Machine-learning estimates, not calculations

hexagonal GaN, strontium–cadmium complex (Sr_{Ga}–Cd_{Ga}) by ML-HSE06 => Eb ((Cd_{Ga}–Sr_{Ga})²⁻ formed from Cd_{Ga}⁻ + Sr_{Ga}⁻, isolated defects minus complex) -0.48 eV
bixbyite In2O3 (space group Ia-3), fluorine–strontium complex (F_{i}–Sr_{In}) by ML-predicted HSE06 => Eb (Fermi level at the host's own trapped hole's level, isolated defects minus complex) 0.78 eV
wurtzite AlN (space group P6_3mc), oxygen–sodium complex (O_{N}–Na_{Al}) by ML-predicted HSE06 => Eb ((Na_{Al}–O_{N})⁺ formed from Na_{Al}⁰ + O_{N}⁺, isolated defects minus complex) 1.21 eV
polar orthorhombic HfO2 (space group Pca2_1), sodium–carbon complex (Na_{Hf}–C_{O}) by ML-estimated HSE06 => Eb ((C_{O}–Na_{Hf})³⁺ formed from C_{O}⁶⁺ + Na_{Hf}³⁻, isolated defects minus complex) 4.27 eV
ZrHfO4 (space group Pc), cobalt–strontium complex (Co_{i}–Sr_{Hf}), alloy with ordered site occupancy by estimated HSE06 => Eb ((Sr_{Hf}–Co_{i})³⁻ formed from Sr_{Hf}²⁻ + Co_{i}⁻, isolated defects minus complex) 0.17 eV
quartz (SiO2) (space group P3_221), carbon–vacancy complex (C_{i}–V_{Si}) by estimated HSE06 => Eb ((V_{Si}–C_{i})⁻ formed from V_{Si}⁻ + C_{i}⁰, isolated defects minus complex) 6.3 eV
beta-Si3N4 (space group P6_3/m), hydrogen–tin complex (H_{i}–Sn_{Si}) by surrogate HSE06 => Eb ((Sn_{Si}–H_{i})⁻ formed from Sn_{Si}⁰ + H_{i}⁻, isolated defects minus complex) 1.01 eV
cubic BN, lithium–fluorine complex (Li_{i}–F_{i}) by ML-estimated HSE06 => Eb ((F_{i}–Li_{i})²⁺ formed from F_{i}⁺ + Li_{i}⁺, isolated defects minus complex) 0.02 eV